Machine-learning estimates, not calculations

Formula & Theory & Remark & Work of separation [J/m²] \\
\hline
hexagonal YCu₅(101̄0)/tetragonal NdOBr(001) stack & ML-r2SCAN+rVV10 & this method failed a lab check: work of separation & 0.57 \\
tetragonal AgLaOS(001)/tetragonal Cu₂S(101) stack & ML-r2SCAN+rVV10 & - & 1.34 \\
Au(001) on YTaO4(−111) (M′-fergusonite structure) & ML-r2SCAN+rVV10 & this method failed a lab check: a work of adhesion's change between two substrates & 0.69 \\
tetragonal FePd(001)/cubic Si(100) stack & ML-r2SCAN+rVV10 & this method failed a lab check: work of separation & 4.59 \\
tetragonal Ba₂TiSi₂O₈(110)/orthorhombic CaBr₂(110) stack & ML-r2SCAN+rVV10 & - & 0.9 \\
cubic V₃Si(111)/hexagonal WSe₂(0001) stack & ML-r2SCAN+rVV10 & this method failed a lab check: work of separation & 1.28 \\
TiSi₂(010) [Fddd]/rhombohedral MoS₂(0001) stack & ML-r2SCAN+rVV10 & this method failed a lab check: work of separation & 0.51 \\
I4/m Hf5Te4(110) on Pnma K2SO4(001) & ML-r2SCAN+rVV10 & this method failed a lab check: work of separation & 0.67 \\